Machine-learning estimates for known or invented materials (not calculations):

CsNiCdF5 (Imma); ML-r²SCAN+U and HSE06; high-frequency dielectric constant ε_∞: 2.32
orthorhombic Mg2U2MnO6F6 (Pmn21); ML-HSE06 hybrid DFT; high-frequency dielectric constant ε_∞: 3.07